Estimated by a model fitted to DFT

Within surrogate r2SCAN+rVV10, the tetragonal SnO2 (110)/monoclinic Ba3As14 (010) interface is found to have a work of separation of 1.2 J/m². Within surrogate r2SCAN+rVV10, the hexagonal NbN (10-11)/hexagonal Ru (10-10) interface is found to have a work of separation of 4.9 J/m². I41md NbP(001) on I-42d CaGeN2(001) was studied in surrogate r2SCAN+rVV10 (remark: this method failed a lab check: work of separation), where its work of separation equals 2.8 J/m². Within surrogate r2SCAN+rVV10, the orthorhombic Ir3Si4 (100)/tetragonal SrWO4 (001) interface (remark: this method failed a lab check: work of separation) is found to have a work of separation of 1.1 J/m². Within surrogate r2SCAN+rVV10, the tetragonal NbRu (101)/cubic Cu (100) interface is found to have a work of separation of 4 J/m². the hexagonal Ti (0001)/cubic Rh (111) interface was studied in surrogate r2SCAN+rVV10, where its work of separation equals 6.3 J/m². Within surrogate r2SCAN+rVV10, the cubic VN (100)/cubic NdZn (110) interface is found to have a work of separation of 2 J/m². Within surrogate r2SCAN+rVV10, P6/mmm LaCu2(0001) on Pnma BiF3(010) (remark: this method failed a lab check: work of separation) is found to have a work of separation of 3.5 J/m². Within surrogate r2SCAN+rVV10, the hexagonal Mg (10-10)/hexagonal Ti5Si3 (10-10) interface is found to have a work of separation of 2.2 J/m². Within surrogate r2SCAN+rVV10, the cubic FeRh (100)/hexagonal Sr (0001) interface is found to have a work of separation of 2.5 J/m². the cubic LaSe (100)/tetragonal Ni3P (110) interface was studied in surrogate r2SCAN+rVV10, where its work of separation equals 2 J/m². the orthorhombic YGe (001)/orthorhombic RuGa2 (001) interface was studied in surrogate r2SCAN+rVV10 (remark: this method failed a lab check: work of separation), where its work of separation equals 2.3 J/m².